Formula  Symmetry  System  Functional  Remark  Result
β-Al0.5Ga1.5O3/β-AlIn0.5Ga0.5O3 on β-Al0.25Ga1.75O3(010)  -  -  an ML model of a dielectric-dependent hybrid + SOC  this method failed a lab check  band offset CBM(β-AlIn0.5Ga0.5O3) − CBM(β-Al0.5Ga1.5O3) -0.5 eV
LiCoPO4  Cc  -  ML-HSE  -  high-frequency dielectric constant 2.7
MnPt2Pb6O12  P21  -  ML-r2SCAN+U  -  effective mass of electrons 1.1 m_e
AgFeIO4  P4122, tetragonal  temp. 300 K  ML-r2SCAN+U  -  isotopically pure κph 1.2 W/m·K